| formula | space group | theory | adsorption energy of CO by HSE06 [eV] |
|---|---|---|---|
| (100)-oriented BiVS2 surface | P-1 | an ML model of the study of adsorption in HSE06 (starting from r²SCAN+rVV10's structures) | -0.3 |